# Surrogate-model predictions for possibly hypothetical materials (not calculations)

Ir₃MgO₇ in P-1
functional: ML-r2SCAN
estimated Eg: 0.0 eV

K2Be2Si3O9 in P21/c
functional: ML-r2SCAN
estimated Eg: 5.7 eV